# Learned estimates of DFT results for known or invented materials

Q: What does ML-r2SCAN give for tetragonal Sr₂F₃CuGe₄ (space group #115)?
A: The density of states at the Fermi energy is 0.195 per eV per atom.